However they are worded, all statements below give machine-learned estimates of the named method's results, not calculations or measurements. Some random noise has been added.

The ML-HSE06 data give the binding energy of the complex (energy cost of separating the pair) for neutral defects for Ni on W's site next to interstitial Mn in 2H-WS2 (P63/mmc) as 3.5 eV.
This section concerns a substitutional strontium impurity at the aluminum site complexed with a substitutional nitrogen impurity at the oxygen site in rhombohedral LaAlO$_{3}$, whose binding energy (positive if they attract) (between neutral defects) in ML-HSE06 is 0.09 eV.
ML-HSE06 | a Sc dopant on an In site neighboring a La dopant on an In site in cubic indium(III) oxide | pair binding energy for neutral defects (> 0 is attractive) | 0.4 eV
Evaluating the association energy for neutral defects (isolated defects minus complex) for a vacancy of As next to Zn on Ga's site in CuAu-I ordered InGaAs2 (P-4m2, an ordered alloy) with ML-HSE06 gives about 1.3 eV.
The ML-HSE06 functional places the E_bind (isolated defects minus complex) for neutral pair from neutral constituents for the Cr–Sc complex (Cr_i–Sc_i) in rutile tin(IV) oxide at about 0.14 eV.
